Machine-learning estimates, not calculations

[ML-estimated HSE06] baddeleyite-type HfO2, nearest-neighbor Ta_Hf–Ti_Hf pair: binding energy (positive if they attract) (Fermi level at the host's own trapped hole's level) = -0.12 eV
[ML-estimated HSE06] 4H-SiC (P63mc, no. 186), nearest-neighbor F_C–Li_i pair: binding energy (positive if they attract) (F_C(+1) + Li_i(+1) → F_C–Li_i(+2)) = 0.57 eV
[ML-predicted HSE06] β-Ga2O3 (C2/m, no. 12), nearest-neighbor C_Ga–F_i pair: binding energy (positive if they attract) (Fermi level at the conduction band's bottom) = 1.15 eV
[estimated HSE06] theta-Al2O3 (C2/m), Mg on Al's site next to Ta on Al's site: binding energy (positive if they attract) (Mg_Al(-1) + Ta_Al(0) → Mg_Al–Ta_Al(-1)) = 0.17 eV